compound; space group; system; method; result
Lu2GeO5; C2/c; T/K = 300; ML-r²SCAN; isotopically pure lattice thermal conductivity 2.92 W/(m K)
Rb2Ba3VTeSe8; P-1; temperature: 300; ML-r2SCAN+rVV10; mean lattice thermal conductivity with one isotope of each element at 300 K by the Boltzmann equation in r2SCAN 0.40 W/(m K)